ML-r2SCAN meta-GGA predicts that the (001) facet of BaLa2S2F4 (I4/mmm) (from the bulk band edges) has an ionization potential (IP) of 6.18 eV.